Estimates, from a fitted model

# ML-estimated lattice constant a [Angstrom]; ML-estimated heat of formation [eV atom⁻¹]; ML-estimated thermal conductivity [W m⁻¹ K⁻¹]; ML-estimated Young's modulus [GPa]
YBaPSe (P4/nmm): 4.308, -2.0, 2.05, 84
Cr5SiB2 (I4/mcm): 5.531, -0.38, 18.3, 377
Fe3Cu0.31In0.69N0.86 (Pm-3m): 4.058, -0.07, 7.5, 206
SrMn4Au8 (I4/mmm): 6.94, -0.27, 16.6, 94
NiPdSeO6 (P-31c): 4.927, -0.8, 6.3, 159
Cs2Ag2SbSe4 (P4_2/mcm): 7.55, -0.71, 0.351, 24.8
Gd3Ge4B10Ru29 (P4/nmm): 10.19, -0.32, 10.2, 276
Rb3TbSi2O7 (P6_3/mcm): 8.75, -3.0, 1.44, 91
Mo0.49Ru0.51 (P6_3/mmc): 2.766, -0.01, 46.3, 309
Cs3Ga2Cl9 (P63/mmc): 8.80, -1.9, 0.62, 13.3
Pd2.66Au0.34Pb (Pm-3m): 4.288, -0.29, 8.7, 124
CsGa3Te5 (R32): 10.49, -0.65, 0.86, 27.8
Fe0.11Ni0.89 (Fm-3m): 5.917, -0.08, 106, 224
InGaSe (P2_13): 5.947, -0.48, 9.6, 55